Estimated by a model fitted to DFT

crystal  symmetry  system  method  result
polar orthorhombic HfO2  Pca21  V_Hf-O_i complex  estimated HSE06  binding energy in the neutral charge state 2.22 eV
CuAu-I ordered InGaAs2  -  Fe_Ga substitutional defect and the Zn_In substitutional defect on neighbouring sites, an ordered alloy  ML-predicted HSE06  energy gain upon Fe_Ga(0) + Zn_In(-1) + h⁺ → Fe_Ga–Zn_In(0) 0.17 eV
zinc-blende InP  -  nearest-neighbour pair of the B-on-In substitution and an interstitial P atom  estimated HSE06  binding energy (positive if they attract) (B_In(0) + P_i(+1) → B_In–P_i(+1)) 0.86 eV
m-ZrO2  -  Zn on Zr's site next to interstitial Fe  surrogate HSE06  binding energy (positive if they attract) (Fermi level at the conduction band's bottom) 0.38 eV
wurtzite ZnO  P63mc  1NN complex of Li at an interstitial site with a vacancy on the Zn sublattice  ML-predicted HSE06  fixed-charge binding energy (q = 0) 1.83 eV
bixbyite In2O3  Ia-3  vacancy of In next to interstitial O  ML-estimated HSE06  fixed-charge binding energy for v_In(+1) + O_i(+1) → v_In–O_i(+2) 1.84 eV
diamond  -  nearest-neighbor pair of substitutional Zr on the C sublattice and F on the C site  ML-estimated HSE06  reaction energy gain for F_C(-1) + Zr_C(0) → F_C–Zr_C(-1) 4.9 eV
cubic Y2O3  -  single O atom replacing Y in the first coordination shell of Cd at a site normally held by Y  estimated HSE06  pair binding energy (Cd_Y(-1) + O_Y(-1) → Cd_Y–O_Y(-2)) 0.32 eV
silicon  -  antimony on the silicon site paired with an iron interstitial  ML-estimated HSE06  binding energy evaluated at the valence band's top -0.4 eV
zinc-blende GaAs  F-43m  Li interstitial as a nearest neighbour of the Ba_Ga substitutional defect  ML-HSE06  equilibrium binding energy at mid-gap 0.53 eV
4H-SiC  P63mc  Al on Si's site next to interstitial N  ML-estimated HSE06  binding energy of the -2 complex -0.31 eV
monoclinic Ga2O3  -  beryllium interstitial paired with a sodium atom at an interstitial site  surrogate HSE06  equilibrium binding energy at the conduction band's bottom 0.26 eV
θ-Al2O3  -  first-neighbour pair formed by Ta at a site normally held by Al and Ga at a site normally held by Al  surrogate HSE06  energy released by the reaction Ga_Al(0) + Ta_Al(-2) → Ga_Al–Ta_Al(-2) 0.32 eV
wurtzite BeO  -  N on O's site next to Na on Be's site  ML-HSE06  binding energy (positive if they attract) (N_O(+2) + Na_Be(+1) → N_O–Na_Be(+3)) 3.1 eV
wurtzite GaN  P63mc  C_N-Y_Ga pair  estimated HSE06  fixed-charge binding energy (q = -1) -0.43 eV
wurtzite AlN  P63mc  Br_N-O_N pair  estimated HSE06  neutral binding energy 0.9 eV